Estimates for ideal, clean interfaces

formula	method	remark	result
ScAl₃(100) covered by WC(11-20)	ML-estimated r2SCAN+rVV10	-	work per unit area to separate the interface into two free surfaces 3.6 J m⁻²
Cu(100) covered by PdCu₃(110)	ML-estimated r2SCAN+rVV10	-	work per unit area to separate the interface into two free surfaces 3.5 J m⁻²
LaSb(100) covered by TaSi₂(10-11)	ML-estimated r2SCAN+rVV10	-	work per unit area to separate the interface into two free surfaces 1.6 J m⁻²
Pm-3m YbIn(111) on Pm-3m PrHg(111)	ML-estimated r2SCAN+rVV10	-	work per unit area to separate the interface into two free surfaces 2.5 J m⁻²
RbAu(100) covered by Lu(10-10)	ML-estimated r2SCAN+rVV10	this method failed a lab check: work of separation	work per unit area to separate the interface into two free surfaces 1.6 J m⁻²
I4/mmm TiH2(101) on P4/nmm AcOCl(001)	ML-estimated r2SCAN+rVV10	this method failed a lab check: work of separation	work per unit area to separate the interface into two free surfaces 0.3 J m⁻²
LuRh₂(111) covered by NbRu(101)	ML-estimated r2SCAN+rVV10	-	work per unit area to separate the interface into two free surfaces 4.8 J m⁻²
LiPb(11-20) covered by Gd₂BiO₂(001)	ML-estimated r2SCAN+rVV10	-	work per unit area to separate the interface into two free surfaces 1.3 J m⁻²
Sc₃InN(110) covered by CoSi(110)	ML-estimated r2SCAN+rVV10	-	work per unit area to separate the interface into two free surfaces 3 J m⁻²
TlF(001) covered by RbLuO₂(0001)	ML-estimated r2SCAN+rVV10	-	work per unit area to separate the interface into two free surfaces 0.3 J m⁻²
Ca(111) on top of Ta₃N₅(110) (pseudobrookite structure)	ML-estimated r2SCAN+rVV10	this method failed its lab check	reversible work per unit area to separate the interface into two free surfaces 1.9 J m⁻²
Cu₂O(110) covered by Si₂CN₄(100)	ML-estimated r2SCAN+rVV10	-	work per unit area to separate the interface into two free surfaces 1 J m⁻²
P213 PtAl(110) on F-43m BAs(110)	ML-estimated r2SCAN+rVV10	this method failed a lab check: work of separation	work per unit area to separate the interface into two free surfaces 2.4 J m⁻²
Bi₂In₄S₉(001) covered by Sr₃Sn₂O₇(100)	ML-estimated r2SCAN+rVV10	-	work per unit area to separate the interface into two free surfaces 0.7 J m⁻²
Ce(001) on PbF2(110) (fluorite structure)	ML-estimated r2SCAN+rVV10	this method failed a lab check: a work of adhesion's change between two substrates	reversible work per unit area to separate the interface into two free surfaces 2.5 J m⁻²
Fm-3m BaTe(100) on P42/mnm Bi2MgO6(100)	ML-estimated r2SCAN+rVV10	-	work per unit area to separate the interface into two free surfaces 1.6 J m⁻²
Nb₅Ge₃(110) covered by Ti₆O(0001)	ML-estimated r2SCAN+rVV10	-	work per unit area to separate the interface into two free surfaces 4.4 J m⁻²
Cu(111) on top of NaCl(001) (rock salt structure)	ML-estimated r2SCAN+rVV10	this method failed a lab check: a work of adhesion's change between two substrates	reversible work per unit area to separate the interface into two free surfaces 0.4 J m⁻²
Ce(001) on top of MgB-ended MgB₂(10−14) (aluminium diboride structure)	ML-estimated r2SCAN+rVV10	this method has passed no lab check, and failed one on pairs that react	reversible work per unit area to separate the interface into two free surfaces 3 J m⁻²
ScAlO₃(110) covered by Cu(111)	ML-estimated r2SCAN+rVV10	this method failed a lab check: work of separation	work per unit area to separate the interface into two free surfaces 1 J m⁻²
NdB₃O₆(10-1) covered by ZrS(001)	ML-estimated r2SCAN+rVV10	this method failed a lab check: work of separation	work per unit area to separate the interface into two free surfaces 0.5 J m⁻²
Pt(111) on top of KBr(001) (rock salt structure)	ML-estimated r2SCAN+rVV10	this method failed a lab check: a work of adhesion's change between two substrates	reversible work per unit area to separate the interface into two free surfaces 0.6 J m⁻²
rhombohedral LaAlO₃(10-14) covered by MgPdF₆(01-12)	ML-estimated r2SCAN+rVV10	-	work per unit area to separate the interface into two free surfaces 1.7 J m⁻²
YSF(0001) covered by GaAs(111)B	ML-estimated r2SCAN+rVV10	-	work per unit area to separate the interface into two free surfaces 0.7 J m⁻²